Approximate values: calculated results with some random noise added.

Applied to Ga in place of Ge or Si at the interface of Ge on Si(001) (1.69×10¹⁴ per cm²), approximate hybrid DFT (HSE06) gives the partition energy (inside Ge less inside Si) as -0.7 eV.
The approximate hybrid DFT (HSE06) functional places the partition energy (inside Si0.75Ge0.25 less inside Si) for the Si0.75Ge0.25/Si(001) heterojunction with Zn on an interfacial Ge or Si site (1.69 x 10^14 cm^-2) (remark: the alloy is an ordered stand-in) at about -0.3 eV.
The approximate hybrid DFT (HSE06) functional places the partition energy (inside AlAs less inside GaAs) for In_Al or In_Ga at the AlAs/GaAs(001) interface (1.56 x 10^14 cm^-2) at -0.08 eV.
Approximate hybrid DFT (HSE06) predicts the partition energy (inside In0.5Al0.5As less inside InP) for S_As or S_P at the In0.5Al0.5As/InP(001) interface (1.43 x 10^14 cm^-2) to be about 0.01 eV.
Based on approximate DFT (r2SCAN), the partition energy (inside In0.25Ga0.75As less inside GaAs) for Si_Ga or Si_In at the In0.25Ga0.75As/GaAs(001) interface (1.56 x 10^14 cm^-2) is estimated at about -0.1 eV.
If you need the partition energy (inside AlAs less inside GaAs) for Sc_Al or Sc_Ga at the AlAs/GaAs(001) interface (1.56 x 10^14 cm^-2), approximate DFT (r2SCAN) gives -0.22 eV.
Result for Sc_Al or Sc_Ga at the Al0.25Ga0.75N/GaN(0001) interface (2.85 x 10^14 cm^-2), approximate hybrid DFT (HSE06) level, partition energy (inside Al0.25Ga0.75N less inside GaN): 0.0 eV.
